Surrogate-model predictions

formula, theory, remark, result
Nb₃B₂(100) (P4/mbm)/SrMg(111) (Pm-3m) junction, estimated r²SCAN+rVV10, -, interface separation energy 2.5 J/m2
Zr₂Ni(110) (I4/mcm)/Nb₆C₅(11-1) (C2/m) junction, estimated r²SCAN+rVV10, -, interface separation energy 4.21 J/m2
Nb₂B₃(010) (Cmcm)/NdTe(100) (Fm-3m) junction, estimated r²SCAN+rVV10, -, interface separation energy 2.14 J/m2
Rh(001) on V2C(110) (ζ-Fe2N structure), estimated r²SCAN+rVV10, "this method has passed no lab check, and failed one on pairs that react", work of interfacial separation per unit area 5.53 J/m2
MoP₂(111) (Cmc2₁)/Be(0001) (P6₃/mmc) junction, estimated r²SCAN+rVV10, -, interface separation energy 2.51 J/m2
Pm-3n Nb3Au(100) on I4/m Hf5Te4(110), estimated r²SCAN+rVV10, -, interface separation energy 2.09 J/m2
Be(0001)/Ni₂B(101) (CuAl2 type), estimated r²SCAN+rVV10, "this method has passed no lab check, and failed one on pairs that react", work of interfacial separation per unit area 4.23 J/m2
Sc₅Ge₃(10-10) (P6₃/mcm)/La(0001) (P6₃/mmc) junction, estimated r²SCAN+rVV10, -, interface separation energy 2.13 J/m2
P42/mnm RuO2(110) on R-3m Y2C(0001), estimated r²SCAN+rVV10, -, interface separation energy 4.8 J/m2
Sr₂Ru₃O₁₀(10-1) (C2/m)/BaTiO₃(010) (Amm2) junction, estimated r²SCAN+rVV10, this method failed a lab check: work of separation, interface separation energy 1.67 J/m2
Nb₃Au(111) (Pm-3n)/Nb₃Pt(100) (Pm-3n) junction, estimated r²SCAN+rVV10, -, interface separation energy 4.42 J/m2
Cu₂SnTe₃(010) (Imm2)/Zr(10-11) (P6₃/mmc) junction, estimated r²SCAN+rVV10, -, interface separation energy 2.42 J/m2
Ag₃PS₄(010) (Pmn2₁)/AlP(111)B (F-43m) junction, estimated r²SCAN+rVV10, -, interface separation energy 0.53 J/m2
Ta(110) (Im-3m)/Rb₂S₅(001) (P2₁2₁2₁) junction, estimated r²SCAN+rVV10, this method failed a lab check: work of separation, interface separation energy 4.02 J/m2
NiSb₂(101) (Pnnm)/VN(100) (Fm-3m) junction, estimated r²SCAN+rVV10, -, interface separation energy 1.13 J/m2
Fm-3m LuS(100) on P63/mmc LaSeF(10-10), estimated r²SCAN+rVV10, this method failed a lab check: work of separation, interface separation energy 0.79 J/m2
ScPt₃(110) (Pm-3m)/YGe₃(010) (Cmcm) junction, estimated r²SCAN+rVV10, -, interface separation energy 4.43 J/m2
Al(100) (Fm-3m)/SrHg(110) (Pm-3m) junction, estimated r²SCAN+rVV10, -, interface separation energy 1.62 J/m2
AgMg(110)/KMgF₃(110) (cubic perovskite type), estimated r²SCAN+rVV10, this method failed a lab check: a work of adhesion's change between two substrates, work of interfacial separation per unit area 0.68 J/m2
ScS(100) (Fm-3m)/Zr(10-10) (P6₃/mmc) junction, estimated r²SCAN+rVV10, -, interface separation energy 1.92 J/m2
Ir(100) (Fm-3m)/Nd₂O₃(01-11) (P-3m1) junction, estimated r²SCAN+rVV10, this method failed a lab check: work of separation, interface separation energy 1.89 J/m2
R32 Ni3Se2(10-11) on P63/mmc Ti(0001), estimated r²SCAN+rVV10, -, interface separation energy 3.45 J/m2
YSi₂(001) (I4₁/amd)/MnTe(10-10) (P6₃/mmc) junction, estimated r²SCAN+rVV10, this method failed a lab check: work of separation, interface separation energy 0.8 J/m2
P63/mmc Ti2GaN(0001) on Fd-3m LaMg2(111), estimated r²SCAN+rVV10, -, interface separation energy 2.91 J/m2
R-3m RbLaO2(10-14) on P42/mnm TiO2(110), estimated r²SCAN+rVV10, -, interface separation energy 1.27 J/m2
TiB(210) (Pnma)/Lu(10-10) (P6₃/mmc) junction, estimated r²SCAN+rVV10, -, interface separation energy 3 J/m2
Ni₃P(110) (I-4)/TiCoSb(100) (F-43m) junction, estimated r²SCAN+rVV10, this method failed a lab check: work of separation, interface separation energy 2.75 J/m2
PtAl(111) (P2₁3)/CrGeTe₃(0001) (R-3) junction, estimated r²SCAN+rVV10, this method failed a lab check: work of separation, interface separation energy 1.39 J/m2
Ir₂P(110) (Fm-3m)/HfGe₂(021) (Cmcm) junction, estimated r²SCAN+rVV10, -, interface separation energy 2.76 J/m2
Zr(10-10) (P6₃/mmc)/YOF(0001) (R-3m) junction, estimated r²SCAN+rVV10, this method failed a lab check: work of separation, interface separation energy 1.01 J/m2
V₂B₃(111) (Cmcm)/SrMg₂As₂(0001) (P-3m1) junction, estimated r²SCAN+rVV10, this method failed a lab check: work of separation, interface separation energy 1.47 J/m2
Mn₂Au(001) (I4/mmm)/ZrSi₂(001) (Cmcm) junction, estimated r²SCAN+rVV10, -, interface separation energy 2.85 J/m2